Neural-network predictions.

| Crystal | Space group | System | Method | Result |
|---|---|---|---|---|
| rhombohedral PaNaS3 | R-3, No. 148 | - | ML-r2SCAN+rVV10 | energy offset between the first and second valence bands 0.00 eV |
| PdInGa2 | P21/m | - | ML-r2SCAN meta-GGA | ε_1 at 633 nm -17 |
| cubic AlMnNb6 | Pm-3, No. 200 | - | ML-r2SCAN meta-GGA | dip position in the reflection spectrum 450 nm |
| trigonal PtK2C2 | P-3m1, No. 164 | 300 K | ML-r2SCAN meta-GGA | lattice thermal conductivity at a crystallite size of 100 nm 6 W/m·K |
| triclinic C8H12BiCu2Cl5Hf4 | P-1, No. 2 | - | ML-r2SCAN shifted to the HSE06 gap + spin-orbit coupling | photovoltaic efficiency limit of a 0.5 μm film from direct optical transitions 11 % |
| trigonal In2Mg7 | P-31m, No. 162 | - | ML-r2SCAN meta-GGA | D(E_F) 0.39 per eV per atom |
| triclinic Zn2BeFr3H9 | P1, No. 1 | - | ML-r2SCAN shifted to the HSE06 gap | Abbe number V_d 26 |
| Ti3InGeC2 | P-6 | - | ML-r2SCAN meta-GGA | N(E_F) 0.37 per eV per atom |
| W2Se9 | P-1 | - | ML-r2SCAN+rVV10 | second-order elastic constant C13 13 GPa |
| monoclinic Tl7Ag7Te5Pd7Se7 | C2/m, No. 12 | - | ML-r2SCAN meta-GGA | Im ε_inter at ħω = 0.75 eV 14 |
| monoclinic FeGa13Al18La6 | P2/m, No. 10 | - | ML-r2SCAN meta-GGA | absorption cross section per unit volume of a small sphere in water from 700 to 1350 nm 3.4 μm²/μm³ |
| triclinic Ru8MgSr7F48 | P1, No. 1 | - | ML-r2SCAN meta-GGA | maximum atomic magnetic moment μ_max 1.3 Bohr magnetons |